Machine-learning estimates, not calculations

YAg(110) [Pm-3m] with a TaO2(100) [P4_2/mnm] overlayer
functional: ML-predicted r2SCAN+rVV10
separation work: 1.88 J/m2

NaMgF3(010) [Pnma] with an AlInP2(112) [P-4m2] [zincblende (110)] overlayer
functional: ML-predicted r2SCAN+rVV10
separation work: 0.53 J/m2

AlGaN2(010) [Pmc2_1] [wurtzite (10-10)] with a Mo3Ge(100) [Pm-3n] overlayer
functional: ML-predicted r2SCAN+rVV10
remark: this method failed a lab check: work of separation
separation work: 2.76 J/m2

Fm-3m Cu(100) on I4/mmm ZrH2(101)
functional: ML-predicted r2SCAN+rVV10
separation work: 2.51 J/m2

CaAg(001) [Cmcm] with a ThRh3(100) [Pm-3m] overlayer
functional: ML-predicted r2SCAN+rVV10
separation work: 2.9 J/m2

Ca4As2O(001) [I4/mmm] with a TcP3(100) [Pnma] overlayer
functional: ML-predicted r2SCAN+rVV10
separation work: 0.87 J/m2

ZnS(110) [F-43m] with an Y6WO12(10-11) [R-3] overlayer
functional: ML-predicted r2SCAN+rVV10
separation work: 0.81 J/m2

In(001) [I4/mmm] with an YPd3(110) [Pm-3m] overlayer
functional: ML-predicted r2SCAN+rVV10
separation work: 3.06 J/m2

YB4(100) [P4/mbm] with a Nb4AlC3(0001) [P6_3/mmc] overlayer
functional: ML-predicted r2SCAN+rVV10
separation work: 3.02 J/m2

P42/mnm SnO2(100) on P2/c Lu2WO6(001)
functional: ML-predicted r2SCAN+rVV10
separation work: 1.33 J/m2

LaMg(111) [Pm-3m] with an Al(100) [Fm-3m] overlayer
functional: ML-predicted r2SCAN+rVV10
separation work: 2.01 J/m2

Re(10-10) [P6_3/mmc] with a W2C(101) [Pbcn] overlayer
functional: ML-predicted r2SCAN+rVV10
separation work: 5.08 J/m2